Th2GaNb [I41/amd], (114) surface; ML-r2SCAN+rVV10; surface formation energy: 1.5 J m-2
Nb2VNi4Ge2Mo [#2]; ML-r2SCAN; ω_p: 2.1 eV
rock-salt HoN(100) grown on rhombohedral MoS2(0001); ML-r2SCAN+rVV10 (remark: this method failed a lab check); work of separation (WoS): 0.6 J m-2
amorphous W70Mo30; ML-r2SCAN (remark: a learned potential made the glass); ρ: 15.9 g/cm3